Pd(001)/Sn-terminated CaSnO3(010) by ML-r2SCAN+rVV10 with HSE06 band edges -> barrier height ΦBn 1.91 eV
RuAl(110) on BaO(110) (rock salt structure) by ML-r2SCAN+rVV10 with HSE06 band edges -> barrier height ΦBn 0.51 eV
W(110)/LaInO3(010) by ML-r2SCAN+rVV10 with HSE06 band edges -> barrier height ΦBn 1.08 eV
Pt3Sn(111)/Sr-terminated SrZrO3(101) by ML-r2SCAN+rVV10 with HSE06 band edges -> barrier height ΦBn 2.29 eV
AgMg(110)/Ca-terminated CaZrO3(010) by ML-r2SCAN+rVV10 with HSE06 band edges -> barrier height ΦBn 1.58 eV
Al(111)/Pb-terminated PbTiO3(100) by ML-r2SCAN+rVV10 with HSE06 band edges -> barrier height ΦBn 0.82 eV
Tl(0001) on LaInO3(001) (orthorhombic perovskite structure) by ML-r2SCAN+rVV10 with HSE06 band edges -> barrier height ΦBn 1.49 eV
Tl(0001)/Sn-terminated SrSnO3(010) by ML-r2SCAN+rVV10 with HSE06 band edges -> barrier height ΦBn 0.67 eV
Pt3Sn(111)/LiTaO3(10−10) by ML-r2SCAN+rVV10 with HSE06 band edges -> barrier height ΦBn 1.96 eV
Pt(001)/BeAl2O4(100) by ML-r2SCAN+rVV10 with HSE06 band edges -> barrier height ΦBn 5.72 eV
TiN(001) on SiC(11−20) (4H structure) by ML-r2SCAN+rVV10 with HSE06 band edges -> barrier height ΦBn 1.54 eV
Nb(110)/Ta2O5(111) by ML-r2SCAN+rVV10 with HSE06 band edges -> barrier height ΦBn 0.66 eV